Surrogate-model predictions

estimated r²SCAN+rVV10 gives monoclinic Pt3Si(110)/trigonal CaMg2Sb2(0001) (remark: this method failed a lab check: work of separation) an interface separation energy of 1.84 J/m^2.